These calculated values have been blurred a little, so none is exact.

Approximate r²SCAN | Ag with Tl in solid solution (900 K) | grain boundary segregation energy for the lowest-energy site | -0.51 eV
The approximate r²SCAN grain boundary segregation energy for the lowest-energy site for Al with Ca in solid solution (550 K) is about -1.39 eV.
Turning to Ta with Re in solid solution (700 K), the approximate r²SCAN grain boundary segregation energy for the lowest-energy site amounts to 0.03 eV.
We consider Pd in Ru at 500 K, for which the approximate r²SCAN grain boundary segregation energy for the lowest-energy site is about -0.37 eV.
In the case of Ti with La in solid solution (900 K), the grain boundary segregation energy for the lowest-energy site from approximate r²SCAN is about -0.6 eV.
For W with Cu in solid solution (450 K), the approximate r²SCAN grain boundary segregation energy for the lowest-energy site is about -1.85 eV.
[approximate r²SCAN] The grain boundary segregation energy for the lowest-energy site for Co with Si in solid solution (700 K) is about -0.39 eV.
The grain boundary segregation energy for the lowest-energy site for Ru with Co in solid solution (700 K), according to approximate r²SCAN, is about -0.61 eV.
Modelling Ni with Co in solid solution (400 K) with approximate r²SCAN, one finds that the grain boundary segregation energy for the lowest-energy site is -0.36 eV.
Evaluating the grain boundary segregation energy for the lowest-energy site for Sb in Al at 400 K with approximate r²SCAN gives about -1.1 eV.
The approximate r²SCAN number for the grain boundary segregation energy for the lowest-energy site of Ni with Sc in solid solution (850 K) is -0.85 eV.
The entry for Pt with Tl in solid solution (750 K) records the approximate r²SCAN grain boundary segregation energy for the lowest-energy site as -1.37 eV.
For a system consisting of Pt with Ir in solid solution (450 K), the approximate r²SCAN grain boundary segregation energy for the lowest-energy site is about -0.18 eV.
